Estimated by a model fitted to DFT

1. TaC, vacancy-assisted Ga on Ta sites (with V_Ta), rock-salt: surrogate r2SCAN migration barrier 4.76 eV
2. wurtzite ZnO [P63mc], Ga on the Zn sublattice and the Sr_Zn substitutional defect on neighbouring sites: ML-estimated HSE06 binding energy associated with Ga_Zn(+1) + Sr_Zn(0) → Ga_Zn–Sr_Zn(+1) 0.05 eV
3. 2H-WS2 [P63/mmc], Be at a site normally held by W in the first coordination shell of one Cl atom in place of a host S atom: ML-estimated HSE06 binding energy (positive if they attract) (Be_W(-1) + Cl_S(+1) → Be_W–Cl_S(0)) 1.42 eV
4. C [Fd-3m], diffusing Cl interstitials with charge 0, diamond-cubic: ML-HSE06 long-range migration barrier 1.79 eV
5. InGaZnO4 [P2/m], one Ta atom in place of a host Zn atom paired with the Hf-on-In substitution at nearest-neighbour distance, an ordered alloy: estimated HSE06 binding energy of the +4 complex -0.55 eV
6. zinc-blende ZnSe, single C atom replacing Se and the Be-on-Zn substitution on neighbouring sites: ML-predicted HSE06 equilibrium binding energy at the valence band's top 0.32 eV
7. monoclinic HfO2, Se_int carrying total charge +2: ML-r2SCAN energy barrier for diffusion (excluding formation) 2.73 eV
8. bixbyite In2O3, F_i-O_i complex: estimated HSE06 (remark: shallow levels aren't counted) 0/-1 thermodynamic level below the CBM 1.08 eV